Surrogate-model predictions

At the estimated r2SCAN+rVV10 level, tetragonal diplatinum silicide (101)/tetragonal dititanium nitride (110) shows a work of separation of 4.55 J/m².
At the estimated r2SCAN+rVV10 level, orthorhombic niobium monoboride (010)/cementite-type Cr3C(010) shows a work of separation of 5.73 J/m².
According to estimated r2SCAN+rVV10, lanthanum(111)/lead fluoride (111) (remark: this method failed a lab check: a work of adhesion's change between two substrates) has a work of separation of 2.67 J/m².
At the estimated r2SCAN+rVV10 level, orthorhombic InGaN2(010) [wurtzite (10-10)]/rhombohedral yttrium oxyfluoride (0001) shows a work of separation of 0.69 J/m².
According to estimated r2SCAN+rVV10, P-3m1 Ag2F(10-10) on Pm-3m SrHg(100) has a work of separation of 3.27 J/m².
At the estimated r2SCAN+rVV10 level, I4/mmm RbAgO(110) on Fm-3m PrN(100) shows a work of separation of 0.61 J/m².
According to estimated r2SCAN+rVV10, orthorhombic copper germanide (100)/orthorhombic Hf3AlN(021) has a work of separation of 3.42 J/m².
At the estimated r2SCAN+rVV10 level, P-31m Ta2N(10-10) on R-3 Mo3Te4(10-11) shows a work of separation of 2.34 J/m².